Surrogate-model predictions

Pm-3m MgAu(110) with a P63/mcm Ta5N6(0001) overlayer by ML-r²SCAN+rVV10 → work of separation 2.28 J/m²
P63/mmc Re(0001) on P6/mmm NdGa2(0001) by ML-r²SCAN+rVV10 → work of separation 3.62 J/m²
Pm-3m LaPb3(111) with a P21/m MoTe2(001) overlayer by ML-r²SCAN+rVV10 → work of separation 0.61 J/m²
P63mc CuI(10-10) with a Fm-3m YSe(100) overlayer by ML-r²SCAN+rVV10 (remark: this method failed a lab check: work of separation) → work of separation 0.54 J/m²
K(110) on HfN(110) (rock salt structure) by ML-r²SCAN+rVV10 (remark: this method has passed no lab check, and failed one on pairs that react) → work of separation 1.26 J/m²
I4/mmm ZrAl3(001) on R-3m Ba2NF(10-14) by ML-r²SCAN+rVV10 (remark: this method failed a lab check: work of separation) → work of separation 1.58 J/m²
Cmc21 Bi2GeO5(110) with a P4/mmm CoPt(001) overlayer by ML-r²SCAN+rVV10 (remark: this method failed a lab check: work of separation) → work of separation 1.87 J/m²
Pnma HfSi(210) on F-43m BN(100) by ML-r²SCAN+rVV10 (remark: this method failed a lab check: work of separation) → work of separation 2.31 J/m²
K(110) bonded to SrO(001) by ML-r²SCAN+rVV10 (remark: this method failed a lab check: a work of adhesion's change between two substrates) → work of separation 0.3 J/m²
Fm-3m NaCl(110) with a Fm-3m Pt(111) overlayer by ML-r²SCAN+rVV10 (remark: this method failed a lab check: work of separation) → work of separation 0.71 J/m²
Pnma HfSi(110) on Fd-3m ZrMo2(100) by ML-r²SCAN+rVV10 → work of separation 4.15 J/m²
Fm-3m Ac(110) with a Pnma Pt2Ge3(001) overlayer by ML-r²SCAN+rVV10 → work of separation 2.44 J/m²
P63mc CdBr2(0001) [4H polytype] with a P42/mnm RuO2(101) overlayer by ML-r²SCAN+rVV10 (remark: this method failed a lab check: work of separation) → work of separation 0.31 J/m²
Pm-3m Cu3Au(110) on P63/mmc MoSe2(0001) by ML-r²SCAN+rVV10 (remark: this method failed a lab check: work of separation) → work of separation 1.07 J/m²
Pnma Ir2Si(001) with a C2/m Ni3Sn4(20-1) overlayer by ML-r²SCAN+rVV10 → work of separation 3.07 J/m²
R3m NiS(10-11) with a Fd-3m MgCu2(111) overlayer by ML-r²SCAN+rVV10 → work of separation 2.18 J/m²
I41/amd MoB(001) with an Im-3m Ta(110) overlayer by ML-r²SCAN+rVV10 → work of separation 5.49 J/m²
P63/mmc Dy(10-11) with a P42/mnm MoO2(100) overlayer by ML-r²SCAN+rVV10 → work of separation 4.04 J/m²
P63/mmc Re(10-10) on I-42m Cu2CdSnS4(001) by ML-r²SCAN+rVV10 (remark: this method failed a lab check: work of separation) → work of separation 2.45 J/m²
P63/mmc MoS2(0001) with a P-3m1 HfS2(0001) overlayer by ML-r²SCAN+rVV10 → work of separation 0.28 J/m²
Pca21 HfO2(210) with a Pbcn CaNb2O6(100) overlayer by ML-r²SCAN+rVV10 → work of separation 1.79 J/m²
I4/mcm Co2B(110) with a P63/mmc Ti2AlN(10-10) overlayer by ML-r²SCAN+rVV10 → work of separation 3.06 J/m²
W(110) bonded to BaO-terminated BaZrO3(001) by ML-r²SCAN+rVV10 (remark: this method failed a lab check: a work of adhesion's change between two substrates) → work of separation 1.04 J/m²
Na(110) bonded to corundum-type Al2O3(11−20) by ML-r²SCAN+rVV10 (remark: this method failed a lab check: a work of adhesion's change between two substrates) → work of separation 0.88 J/m²
F-43m GaAs(110) with a Fd-3m TiW(110) [bcc (110)] overlayer by ML-r²SCAN+rVV10 (remark: this method failed a lab check: work of separation) → work of separation 2.67 J/m²
P63mc BeO(10-10) on P4/nmm BaZrN2(001) by ML-r²SCAN+rVV10 → work of separation 1.04 J/m²
I4/mmm Na2HgO2(110) with a Fddd TiSi2(001) overlayer by ML-r²SCAN+rVV10 (remark: this method failed a lab check: work of separation) → work of separation 1.91 J/m²
Pm-3m LaZn(111) with a P63/mmc V2GaC(0001) overlayer by ML-r²SCAN+rVV10 → work of separation 3.04 J/m²
C2/m Ni3Sn4(001) with a Fm-3m TaC(100) overlayer by ML-r²SCAN+rVV10 → work of separation 1.8 J/m²
P4/mmm CoPt(001) on R-3c LaCuO3(10-14) by ML-r²SCAN+rVV10 → work of separation 3.41 J/m²
P63/mmc Pt2Si3(0001) on Pm-3m ZrRu(110) by ML-r²SCAN+rVV10 → work of separation 4.01 J/m²
Im-3m W(100) on Fm-3m Rb2PbCl6(100) by ML-r²SCAN+rVV10 (remark: this method failed a lab check: work of separation) → work of separation 1.42 J/m²